Estimated by a model fitted to DFT

[estimated r2SCAN+rVV10] cubic LiTl(100) grown on cubic Ba3SnO(100): work per unit area to separate the interface into two free surfaces = 1.16 J m⁻²
[estimated r2SCAN+rVV10] Imma Zn2SnO4(001) [spinel (100)] on P4/nmm TmOI(001): work per unit area to separate the interface into two free surfaces = 0.35 J m⁻²
[estimated r2SCAN+rVV10] Y(0001) bonded to CoSi2(110) (remark: this method has passed no lab check, and failed one on pairs that react): reversible work per unit area to separate the interface into two free surfaces = 3.32 J m⁻²
[estimated r2SCAN+rVV10] Pm-3m TlCl(110) on Pn-3m Ag2O(110): work per unit area to separate the interface into two free surfaces = 0.92 J m⁻²